Estimates from a network trained on simulations for real and hypothetical materials:

formula  symmetry  theory  shear modulus [GPa]
Na2LaTeRhF7  No. 35  ML-r2SCAN  21.6
Ti3PtO8  No. 65  ML-r²SCAN+rVV10  104